These calculated values have been blurred a little, so none is exact.

Approximate DFT (r2SCAN) puts the energy for Si-site substitution in the Si0.75Ge0.25 interior with respect to the main interfacial site for magnesium substituted for germanium or silicon at the interface of Si0.75Ge0.25 grown on Si(110) (1.19 × 10¹⁴ atoms per square centimeter) (remark: another sort of site lies lower; the alloy is an ordered stand-in) at 0.0 eV.
For a system consisting of the Br interstitial at the interface between Si0.5Ge0.5 and the Si(111) substrate (1.95 × 10¹⁴ atoms per square centimeter) (remark: another sort of site lies lower; the alloy is an ordered stand-in), the approximate DFT (r2SCAN) relative energy when substituting for Si in the bulk-like region of Si (main interface site = 0) is about -1.1 eV.
Q: What is the approximate hybrid DFT (HSE06) relative energy when substituting for Si in the bulk-like region of Si (main interface site = 0) for thallium substituted for germanium or silicon at the interface of Si0.5Ge0.5 grown on Si(001) (1.69 × 10¹⁴ atoms per square centimeter) (remark: the alloy is an ordered stand-in)? A: about 0.3 eV.
Here the E(interstitial at interface) − E(main interface site) for the Li interstitial at the interface between GaP and the Si(001) substrate (1.69 × 10¹⁴ atoms per square centimeter) is given by approximate DFT (r2SCAN) as 0.0 eV.
Estimated relative energy E_rel on a lattice site in the 1st atomic plane of Si (main interface site taken as zero) for gallium substituted for germanium or silicon at the interface of Si0.5Ge0.5 grown on Si(001) (1.69 × 10¹⁴ atoms per square centimeter) (remark: the alloy is an ordered stand-in) (approximate DFT (r2SCAN)): about 0.11 eV.
If you need the E(interstitial at interface) − E(main interface site) for the F interstitial at the interface between GaP and the Si(001) substrate (1.69 × 10¹⁴ atoms per square centimeter), approximate DFT (r2SCAN) gives -0.02 eV.
Checked the approximate DFT (r2SCAN) energy for Ge-site substitution in the Si0.75Ge0.25 interior with respect to the main interfacial site for nitrogen substituted for germanium or silicon at the interface of Si0.75Ge0.25 grown on Si(110) (1.19 × 10¹⁴ atoms per square centimeter) (remark: another sort of site lies lower; the alloy is an ordered stand-in) and got about -0.1 eV.
Approximate DFT (r2SCAN) puts the energy change on moving the impurity from the main interface site to the P site in the 7th atomic layer of In0.5Ga0.5P for the In0.5Al0.5P/In0.5Ga0.5P(001) heterostructure with an interfacial P atom replaced by Bi (1.55 × 10¹⁴ atoms per square centimeter) at -0.01 eV.
Checked the approximate DFT (r2SCAN) energy on the Al site in the first atomic layer of AlAs relative to the main interface site for a substitutional Si impurity (Al or Ga site) at the AlAs/GaAs(001) interface (1.56 × 10¹⁴ atoms per square centimeter) and got 0.01 eV.
For the AlN/GaN(0001) heterostructure with an interfacial N atom replaced by Sb (2.85 × 10¹⁴ atoms per square centimeter), the approximate hybrid DFT (HSE06) E_rel (N site, GaN atomic layer 2, main interface site = 0) is 0.05 eV.
